crystal; space group; case; functional; remark; result
KLiAg4Br2Cl7; P63mc; -; ML-r²SCAN+rVV10; -; Drude plasma energy ħΩ_p 1.38 eV
Ta₄C₂As; P6₃/mmc, #194; (101̄1) surface plane; ML-RPBE; -; DFT-RPBE adsorption energy E_ads of N -1.76 eV
film of hexagonal NiAs(101̄0) on trigonal GaAsO₄(0001); -; -; ML-r²SCAN+rVV10; this method failed a lab check; work of separation per unit area 0.70 J/m2
LuNiO₂; C2/m, #12; -; ML-HSE06 hybrid DFT; -; estimated band gap 2.97 eV
V₄Mo₃Tc; Pmmm, #47; (021) surface plane; ML-r2SCAN meta-GGA; -; E_surf 3.21 J/m2
Ba2VMoO6; Fm-3m; -; ML-r2SCAN meta-GGA; -; shear modulus of elasticity 103 GPa
YMn3Al4O12; Im-3; Se on O's site; ML-r²SCAN with HSE06 band edges; further charges may be stable; acceptor ionization energy (0/−1) 4.26 eV
crystalline IrC deposited on HfO₂, interfacial oxygen 2 nm⁻²; -; -; ML-r2SCAN meta-GGA; a learned potential made the glass; unrelaxed Wad 2.67 J/m2
Pr3AlO6; R-3; -; ML-r2SCAN meta-GGA; -; shear modulus of elasticity 52 GPa
PbNi(SeO₃)₂; Cmc2₁, #36; -; ML-r²SCAN+U and HSE06; -; ε_inf 3.92
LiCu15Cd8Si8Se24S8; P1; -; ML-r²SCANh; -; ε_inf 6.83
crystalline WLa deposited on HfO₂, interfacial oxygen 4.5 nm⁻²; -; -; ML-r2SCAN meta-GGA; a learned potential made the glass; unrelaxed Wad 3.14 J/m2
Ba₆Y₃In₆Si₄Rh₂; Immm, #71; -; ML-r2SCAN meta-GGA; -; shear modulus of elasticity 23.2 GPa
Mg₃Se₄; P2₁2₁2, #18; -; ML-r²SCAN+rVV10; -; estimated band gap 1.82 eV
La₂Pt₂Zn₃; C2/m, #12; -; ML-r2SCAN meta-GGA; -; estimated band gap 0.00 eV
largely disordered Tl deposited on HfO₂, interfacial oxygen 2 nm⁻²; -; -; ML-r2SCAN meta-GGA; a learned potential made the glass; unrelaxed Wad 1.64 J/m2